Surrogate-model predictions

Cmce KO(010) on P-4m2 CdZnTe2(100) [zincblende (110)] / ML-estimated r2SCAN+rVV10 / work of separation: 0.3 J/m²
hexagonal PdTe(10-10)/tetragonal ZrO2(100) junction / ML-estimated r2SCAN+rVV10 (remark: this method failed a lab check: work of separation) / work of separation: 0.4 J/m²
F-43m HoAuSn(110) on R-3c LaAlO3(11-20) / ML-estimated r2SCAN+rVV10 / work of separation: 1.6 J/m²
Ni(001) coating on OsO2(110) / ML-estimated r2SCAN+rVV10 (remark: this method has passed no lab check, and failed one on pairs that react) / work of separation: 2.8 J/m²